compound; theory; remark; volumetric mass density [g cm⁻³]
Hf₀.₉₇Lu₀.₀₃O₀.₇₉N₀.₇₉ glass; ML-r2SCAN+rVV10; a learned potential made the glass; 10.13
non-crystalline Co₆₄Mo₆Y₆P₂₄ (at.%); ML-r2SCAN; a learned potential made the glass; 7.64
Si₀.₆₃B₀.₃₇O₀.₁₉N₁.₀₈ glass; ML-r2SCAN+rVV10; a learned potential made the glass; 2.74
HfO₂–SiO₂–SrO glass (58 mol% HfO₂, 35 mol% SiO₂, 7 mol% SrO); ML-r2SCAN+rVV10; a learned potential made the glass; 6.48
HfO₂–SiO₂–Y₂O₃ glass (77.9 mol% HfO₂, 19.5 mol% SiO₂, 2.6 mol% Y₂O₃); ML-r2SCAN+rVV10; a learned potential made the glass; 7.91
SnO₂–Ga₂O₃ glass (89.5 mol% SnO₂, 10.5 mol% Ga₂O₃); ML-r2SCAN+rVV10; a learned potential made the glass; 6.41
Fe₂₇Si₃₀B₄₃ glass (at.%); ML-r2SCAN; a learned potential made the glass; 5.18
SnO₂–HfO₂–In₂O₃–Ga₂O₃ glass (62.9 mol% SnO₂, 22.9 mol% HfO₂, 8.6 mol% In₂O₃, 5.7 mol% Ga₂O₃); ML-r2SCAN+rVV10; a learned potential made the glass; 7.11
SnO₂–ZrO₂ glass (81 mol% SnO₂, 19 mol% ZrO₂); ML-r2SCAN+rVV10; a learned potential made the glass; 6.33
Ga₂O₃–La₂O₃ glass (77 mol% Ga₂O₃, 23 mol% La₂O₃); ML-r2SCAN+rVV10; a learned potential made the glass; 5.47
Al₂O₃–MgO–SiO₂–ZrO₂ glass (40.8 mol% Al₂O₃, 45.1 mol% MgO, 9.9 mol% SiO₂, 4.2 mol% ZrO₂); ML-r2SCAN+rVV10; a learned potential made the glass; 3.09
Sc₀.₄₃Si₀.₄Pb₀.₁₇O₀.₆₅N₀.₆₅ glass; ML-r2SCAN+rVV10; a learned potential made the glass; 4.39